Surrogate-model predictions

Q: What does ML-estimated HSE06 give for the Mg_Hf-W_Hf pair in polar orthorhombic HfO2?
A: The energy gain upon Mg_Hf(-2) + W_Hf(-3) → Mg_Hf–W_Hf(-5) is -0.73 eV.